Task: estimate the ML-r2SCAN+rVV10 result for a dilute Ga impurity in C (space group No. 194).
Answer: ΔH_sol (elemental solute reference) 6.91 eV

Q: What does ML-r2SCAN give for a dilute In impurity in Hf (space group No. 191)?
A: The ΔH_sol (elemental solute reference) is -0.49 eV.